Calculated results with some random noise added

SiC (F-43m), N migration by the vacancy mechanism, 3C, on Si's site, paired with a vacancy of Si, charge +1, unpaired electrons: 2 | approximate HSE06 hybrid DFT (remark: In r2SCAN a form with the empty site further from the guest, or the host further rearranged, lies up to 0.4 eV below the lowest compact form; In r2SCAN the search met a form with two or more host atoms on other elements' sites, 6.0 eV under the path's top; The r2SCAN search in 128 sites also met a path whose top is at only about 4.5 eV) | migration barrier (in all three dimensions) 5.56 eV